Surrogate-model predictions

{"compound": "P6/mmm SrPd5(0001) on R-3c GaF3(01-12)", "method": "ML-estimated r²SCAN+rVV10", "remark": "this method failed a lab check: work of separation", "interface separation energy [J m-2]": 0.9}
{"compound": "P6/mmm YCu5(11-21) on Pm-3m MgPd(110)", "method": "ML-estimated r²SCAN+rVV10", "interface separation energy [J m-2]": 2.5}
{"compound": "Ti2GaN (0001)/InP (110)", "method": "ML-estimated r²SCAN+rVV10", "remark": "this method failed a lab check: work of separation", "interface separation energy [J m-2]": 3}
{"compound": "TbZn (111)/PdHg (101)", "method": "ML-estimated r²SCAN+rVV10", "interface separation energy [J m-2]": 2.6}
{"compound": "Fddd TiSi2(111) on P6/mmm YCo5(10-10)", "method": "ML-estimated r²SCAN+rVV10", "interface separation energy [J m-2]": 3.9}
{"compound": "P63/mmc Ti3SiC2(0001) on Pm-3m HfIr3(111)", "method": "ML-estimated r²SCAN+rVV10", "interface separation energy [J m-2]": 5}
{"compound": "InBO3 (10-11)/ScNbO4 (010)", "method": "ML-estimated r²SCAN+rVV10", "interface separation energy [J m-2]": 1.3}
{"compound": "TiGa3 (001)/TiSe (10-10)", "method": "ML-estimated r²SCAN+rVV10", "interface separation energy [J m-2]": 1.5}
{"compound": "Mo2B (211)/bcc W (110)", "method": "ML-estimated r²SCAN+rVV10", "interface separation energy [J m-2]": 5.9}
{"compound": "Cu (001) on a VSi2 (11−21) (C40 structure) substrate", "method": "ML-estimated r²SCAN+rVV10", "remark": "this method has passed no lab check, and failed one on pairs that react", "work of interfacial separation per unit area [J m-2]": 3.1}
{"compound": "tetragonal HfO2 (100)/cubic C (100)", "method": "ML-estimated r²SCAN+rVV10", "interface separation energy [J m-2]": 1.4}
{"compound": "CrSb (0001)/BiPO4 (0001)", "method": "ML-estimated r²SCAN+rVV10", "remark": "this method failed a lab check: work of separation", "interface separation energy [J m-2]": 1.7}